palladium (111) on a potassium bromide (001) (rock salt structure) substrate was studied in ML-r2SCAN+rVV10 (remark: this method failed a lab check), where its interfacial cleavage energy equals 0.6 J/m². CuZn (110) on a disilicon dinitride oxide (110) (sinoite structure) substrate was studied in ML-r2SCAN+rVV10 (remark: this method failed a lab check), where its interfacial cleavage energy equals 1.6 J/m². copper (001) on a TiAl-ended Ti₃AlN (001) (antiperovskite structure) substrate was studied in ML-r2SCAN+rVV10 (remark: this method failed a lab check), where its interfacial cleavage energy equals 3.3 J/m². tungsten (110) on a Hf-ended hafnium diboride (0001) (aluminium diboride structure) substrate was studied in ML-r2SCAN+rVV10 (remark: this method failed a lab check), where its interfacial cleavage energy equals 5.4 J/m². Within ML-r2SCAN+rVV10, molybdenum (110) on a tungsten trioxide (001) (monoclinic tungsten trioxide structure) substrate (remark: this method failed a lab check) is found to have an interfacial cleavage energy of 1.9 J/m². Within ML-r2SCAN+rVV10, titanium (0001) on a Sr-ended strontium hafnate (010) (orthorhombic perovskite structure) substrate (remark: this method failed a lab check) is found to have an interfacial cleavage energy of 1.7 J/m². Cu₃Au (111) on a VSi-ended trivanadium silicide (001) (A15 structure) substrate was studied in ML-r2SCAN+rVV10 (remark: this method failed a lab check), where its interfacial cleavage energy equals 3.4 J/m². rhodium (111) on a dimolybdenum carbide (111) (ζ-Fe2N structure) substrate was studied in ML-r2SCAN+rVV10 (remark: this method failed a lab check), where its interfacial cleavage energy equals 4.3 J/m². Within ML-r2SCAN+rVV10, scandium trialuminide (111) on a niobium monoxide (110) (niobium monoxide structure) substrate (remark: this method failed a lab check) is found to have an interfacial cleavage energy of 2.7 J/m². iridium (001) on a hafnium germanate (112) (scheelite structure) substrate was studied in ML-r2SCAN+rVV10 (remark: this method failed a lab check), where its interfacial cleavage energy equals 2.1 J/m². vanadium (110) on a titanium disilicide (001) (C49 structure) substrate was studied in ML-r2SCAN+rVV10 (remark: this method failed a lab check), where its interfacial cleavage energy equals 4.6 J/m². iron (110) on a Ti-ended Ti₂AlC (0001) (211 MAX structure) substrate was studied in ML-r2SCAN+rVV10 (remark: this method failed a lab check), where its interfacial cleavage energy equals 4.9 J/m².